Sn (100) on monazite-structured LaPO4 (001) by ML-r²SCAN+rVV10 with HSE06 band edges -> n-type Schottky barrier height 3.2 eV
Pd (111) on rutile-structured ZnF2 (110) by ML-r²SCAN+rVV10 with HSE06 band edges -> n-type Schottky barrier height 1.9 eV
V (110) on orthorhombic perovskite-structured YAlO3 (100) by ML-r²SCAN+rVV10 with HSE06 band edges -> n-type Schottky barrier height 2.5 eV
Ti (0001) on pseudobrookite-structured Ta3N5 (110) by ML-r²SCAN+rVV10 with HSE06 band edges -> n-type Schottky barrier height 0.3 eV
Ga (010) on Al2O3 (100) (β-gallia type) by ML-r²SCAN+rVV10 with HSE06 band edges -> n-type Schottky barrier height 3.3 eV
Zn(0001) on BiOCl(001) (matlockite structure) by ML-r²SCAN+rVV10 with HSE06 band edges -> n-type Schottky barrier height 0.0 eV
Sn (100) on lithiophosphate-structured Li3PO4 (010) by ML-r²SCAN+rVV10 with HSE06 band edges -> n-type Schottky barrier height 4.6 eV
TiN(001) on Si3N4(0001) (β-silicon nitride structure) by ML-r²SCAN+rVV10 with HSE06 band edges -> n-type Schottky barrier height 3.4 eV
Au (111) on wurtzite-structured BeO (11−20) by ML-r²SCAN+rVV10 with HSE06 band edges -> n-type Schottky barrier height 5.7 eV
Mo(110) on MgTiO3(10−14) (ilmenite structure) by ML-r²SCAN+rVV10 with HSE06 band edges -> n-type Schottky barrier height 0.9 eV
Ca(111) on PbO(001) (litharge structure) by ML-r²SCAN+rVV10 with HSE06 band edges -> n-type Schottky barrier height 0.2 eV
Ta (110) on antifluorite-structured Na2O (111) by ML-r²SCAN+rVV10 with HSE06 band edges -> n-type Schottky barrier height 2.3 eV
Co (0001) on In2O3 (11−20) (corundum type) by ML-r²SCAN+rVV10 with HSE06 band edges -> n-type Schottky barrier height -0.5 eV
Sb(0001) on MgAl2O4(001) (spinel structure) by ML-r²SCAN+rVV10 with HSE06 band edges -> n-type Schottky barrier height 3.8 eV
Ni(001) on LiYF4(112) (scheelite structure) by ML-r²SCAN+rVV10 with HSE06 band edges -> n-type Schottky barrier height 4.1 eV
Ga (010) on β-YF3-structured YF3 (001) by ML-r²SCAN+rVV10 with HSE06 band edges -> n-type Schottky barrier height 4.2 eV
Sr (001) on scheelite-structured PbWO4 (101) by ML-r²SCAN+rVV10 with HSE06 band edges -> n-type Schottky barrier height 0.7 eV
K(110) on Ti-ended CaTiO3(010) (orthorhombic perovskite structure) by ML-r²SCAN+rVV10 with HSE06 band edges -> n-type Schottky barrier height -0.1 eV
V(110) on SrHfO3(001) (orthorhombic perovskite structure) by ML-r²SCAN+rVV10 with HSE06 band edges -> n-type Schottky barrier height 1.1 eV
Rh (001) on C (001) (diamond type) by ML-r²SCAN+rVV10 with HSE06 band edges -> n-type Schottky barrier height 4.5 eV
Bi (0001) on zircon-structured ScPO4 (100) by ML-r²SCAN+rVV10 with HSE06 band edges -> n-type Schottky barrier height 1.9 eV
Pt (111) on fluorite-structured ThO2 (110) by ML-r²SCAN+rVV10 with HSE06 band edges -> n-type Schottky barrier height 4.0 eV
In(101) on MgF2(110) (rutile structure) by ML-r²SCAN+rVV10 with HSE06 band edges -> n-type Schottky barrier height 2.3 eV
Ga (010) on scheelite-structured PbWO4 (001) by ML-r²SCAN+rVV10 with HSE06 band edges -> n-type Schottky barrier height 1.2 eV
In (101) on spinel-structured MgGa2O4 (001) by ML-r²SCAN+rVV10 with HSE06 band edges -> n-type Schottky barrier height 1.1 eV
Au (111) on orthorhombic perovskite-structured CaSnO3 (001) by ML-r²SCAN+rVV10 with HSE06 band edges -> n-type Schottky barrier height 1.3 eV
Au (111) on TiO2-terminated cubic perovskite-structured BaTiO3 (001) by ML-r²SCAN+rVV10 with HSE06 band edges -> n-type Schottky barrier height 0.5 eV
Cu3Au (111) on Sr-terminated orthorhombic perovskite-structured SrHfO3 (010) by ML-r²SCAN+rVV10 with HSE06 band edges -> n-type Schottky barrier height 2.8 eV
Pb (001) on rock salt-structured KBr (110) by ML-r²SCAN+rVV10 with HSE06 band edges -> n-type Schottky barrier height 2.4 eV
Cu(111) on CaZrO3(001) (orthorhombic perovskite structure) by ML-r²SCAN+rVV10 with HSE06 band edges -> n-type Schottky barrier height 1.9 eV
Nb (110) on ilmenite-structured MgTiO3 (10−14) by ML-r²SCAN+rVV10 with HSE06 band edges -> n-type Schottky barrier height 0.8 eV
Bi (0001) on rock salt-structured SrO (110) by ML-r²SCAN+rVV10 with HSE06 band edges -> n-type Schottky barrier height 1.7 eV